Estimated by a model fitted to DFT

ML-estimated r²SCAN+rVV10 run on film of NbP(001) on PtSn(10-11) finished: work of separation (WoS) = 3.8 J m-2